Learned estimates of DFT results for possibly hypothetical materials:

| Formula | Symmetry | Case | Theory | Remark | Result |
|---|---|---|---|---|---|
| TaO2(110)/AlAs(110) Schottky contact | - | - | ML-r2SCAN+rVV10 with HSE06 band edges | this method failed a lab check | n-type barrier height 0.9 eV |
| β-Al0.25In0.25Ga1.5O3/β-Al0.75In0.5Ga0.75O3 on β-Al1.5Ga0.5O3(010) | - | - | an ML model of a dielectric-dependent hybrid + spin-orbit coupling | this method failed a lab check | VBM of β-Al0.25In0.25Ga1.5O3 relative to β-Al0.75In0.5Ga0.75O3 0.0 eV |
| Pb4O3I2 | Pbam | - | ML-r2SCAN meta-GGA | - | heat of formation -1.1 eV/atom |
| 1L-SnSe2 supported on VSe2 | - | - | ML-r2SCAN+rVV10 | - | unrelaxed W_sep 0.3 J/m2 |
| ZrCa2O3(101) slab | P21/m | from the bulk band edges | ML-r2SCAN meta-GGA | - | VBM depth below vacuum 2.8 eV |
| Er3YS6(10-1) slab | P21/m | from the bulk band edges | ML-HSE06 hybrid DFT | 4f levels left out | VBM depth below vacuum 6.1 eV |
| MgTiO3 (magnesium titanium trioxide) | R-3 | nitrogen dopant on an oxygen site (N_O) | ML-HSE06 hybrid DFT | further charges may be stable | acceptor ionization energy (0/−1) 2.2 eV |
| VThCsCl6 | P312 | - | ML-r2SCAN+U+rVV10 | - | electron effective mass 22 m0 |
| AgNbO3/NaTa0.25Sb0.75O3 on GdInO3(001) | - | - | an ML model of a dielectric-dependent hybrid + spin-orbit coupling | this method failed a lab check | VBM of AgNbO3 relative to NaTa0.25Sb0.75O3 1.2 eV |
| Lu3Ga–amorphous ZrO2 interface, interfacial oxygen 4.5 nm⁻² | - | - | ML-r2SCAN meta-GGA | a learned potential made the glass | rigid work of separation 4.8 J/m2 |
| CrZnGd2As6 | P-1 | - | ML-r2SCAN+U | without LO-TO splitting | highest-frequency Γ mode without LO–TO splitting 267 cm^-1 |
| Y2ZnPtO6 | P21/c | O vacancy, in the growth that favours it most | ML-r2SCAN with HSE06 band edges | further charges may be stable | formation energy with the Fermi level at midgap 2.0 eV |
| ReLa–amorphous HfO2 interface | - | - | ML-r2SCAN meta-GGA | a learned potential made the glass; this method failed a lab check | EWF 3.3 eV |
| amorphous SiO2/HfO2 with a mixed-oxide dipole layer (75% Tb, 25% Zr) | - | - | ML-r2SCAN meta-GGA | a learned potential made the glass; this method failed a lab check; the HfO2 is largely crystalline | shift in threshold voltage -0.33 V |
| Ti2Li | I4/mmm | neutral Li vacancy, Li-rich | ML-r2SCAN meta-GGA | - | defect formation enthalpy ΔHf 1.1 eV |
| Mg2Sr2P2O(103) slab | I4/mmm | from the bulk band edges | ML-r2SCAN meta-GGA | - | VBM depth below vacuum 3.3 eV |
| La11ScFeNi6 | R3m | - | ML-DFT (PBEsol) | - | electrical resistivity at 300 K 145 μΩ·cm |
| AlGaN (56.25% Al)/In0.1875Al0.5Ga0.3125N on GaN(10−10) | - | - | ML-HSE06 + spin-orbit coupling | this method failed a lab check | CBM of In0.1875Al0.5Ga0.3125N relative to Al0.5625Ga0.4375N -0.6 eV |
| LaKSe2(211) slab | Aem2 | - | ML-r2SCAN meta-GGA | - | surface energy γ 0.5 J/m2 |
| Ta4MgRb2O8 | R-3m | - | ML-HSE06 hybrid DFT | - | estimated electronic band gap 2.1 eV |
| NaI(110) grown on PbTi3O7(100) | - | - | ML-r2SCAN+rVV10 with HSE06 band edges | - | VBM of NaI relative to PbTi3O7 0.6 eV |
| ordered Mg0.5Hg0.5S | P-4m2 | for T = 300 K | ML-r2SCAN+rVV10 | - | κL (isotopically pure) 2.1 W m-1 K-1 |
| La6PtTe2 | Pnc2 | (102) surface | ML-r2SCAN+rVV10 | - | work function φ 2.9 eV |
| HfNi8 | P-31m | - | ML-r2SCAN meta-GGA | - | heat of formation -0.2 eV/atom |